Estimates, from a fitted model

# ML-estimated fundamental gap [eV]; ML-estimated electronic dielectric constant; ML-estimated Debye temperature θ_D [kelvin]
Cs3Sb2Cl3.6F5.4 is 4.17 2.64 147
Sn0.89Ti0.11O2 is 3.90 4.19 564
Ge0.88Si0.12S is 1.81 8.7 263
Na2ZnGe2Se5.85S0.15 is 2.39 5.3 188
GdSr2NbAl2O9 is 4.40 3.83 496
Li0.06Ag1.94CdGeS4 is 2.29 5.8 224
NaTa0.02Nb2.98O8 is 3.47 5.4 505
Rb2ZnGe3O8 is 4.95 2.67 328
LiY0.2In0.8O2 is 4.30 3.71 465
Zn0.77Hg0.23Se is 1.51 6.8 230
BiTe3Pb is 0.22 29.4 153
K0.94Rb0.06ClO3 is 7.96 2.30 241
KYP2O7 is 7.14 2.49 398
trigonal DyCdAgP1.95Si0.05 (P-3m1) is 1.07 12.4 266
CsK2As is 0.90 6.4 157
Gd2Al6Te12PtS is 1.15 8.5 192
Pt0.15H1.85 (P63/mmc) is 6.58 2.97 207
monoclinic VBi(SO4)2 (P2_1/c) is 2.27 3.68 337
Al0.01Zn0.99Sb0.01Te0.99 is 2.23 7.4 224
orthorhombic SnS0.02Se0.98 (Pnma) is 0.88 16.7 190
K2SiSO6 is 7.00 2.39 410
Sr3EuRhS6 is 1.11 6.8 262
Ag1.75InSb4.8875Sc0.8625Se11 is 1.01 13.6 185
ScGa2S4 is 2.43 5.9 296
SmCuTeO is 2.19 8.1 237
MgGa0.1Al1.9S4 is 4.13 4.95 437
Mg0.97Zn0.03F2 is 11.89 1.88 614
Co4SiC4 is 0.56 17.9 589
AlTe2AsI8 is 1.65 6.3 110
TlP4Ag11O16 is 2.56 3.83 210
EuZrTaO6 is 3.67 4.45 434
Li2ZnSnTe4 is 1.08 6.8 183